Estimated by a model fitted to DFT

surrogate r2SCAN+rVV10 run on trigonal SrMg2Sb2(10-11) with a β-K2SO4(001) overlayer finished: work of separation (WoS) = 0.4 J/m^2